# Values estimated by a neural network for materials that may not exist (not first-principles results)

SrHgS2 (strontium mercury sulfide) (Pnnm), S-site N (N_S) / ML-r2SCAN with HSE06 band edges (remark: further charges may be stable) / transition level above valence band (0/-1) 1.44 eV
ScInTeSeS (R-3m) / ML-r2SCAN and r2SCAN+rVV10 / electronic permittivity 7.73
HfSiS/1L-GeS junction / ML-r2SCAN+rVV10 with HSE06 band edges (remark: this method failed a lab check) / electron barrier 1.54 eV
Cr6MoO12 (chromium molybdenum oxide) (C2/m) / ML-r2SCAN / mean lattice thermal conductivity with one isotope of each element at 300 K by the Boltzmann equation in r2SCAN 21.1 W/(m K)